MnPb8Ge6O21 [R-3c, No. 167] was studied in ML-r2SCAN+U shifted to the HSE06 gap, where its α_direct at λ = 589 nm equals 0.0 per μm.